Learned estimates of DFT results for materials that may not exist (not simulated directly).

Compound & Symmetry & Method & Reflectance at 650 nm [%] \\
\hline
Ba3GaGe3 & Imm2 & ML-r2SCAN & 37.2 \\